| Formula | Theory | Remark | Density [g/cm³] |
|---|---|---|---|
| Ni₆₇B₂₈Al₅ amorphous alloy | ML-r²SCAN | a learned potential made the glass | 7.81 |
| Fe₆₇Ga₁₃Si₂₀ amorphous alloy | ML-r²SCAN | a learned potential made the glass | 7.07 |